Estimates for ideal, clean interfaces

Crystal; Functional; Remark; Ideal work of separation [J/m2]
Fm-3m YH2 (111)/P-4m2 CdZnTe2 (112) [zincblende (110)]; surrogate r2SCAN+rVV10; this method failed a lab check: work of separation; 0.98
P-6m2 TaN (10-10)/P-3m1 Ni2In3 (01-11); surrogate r2SCAN+rVV10; -; 1.26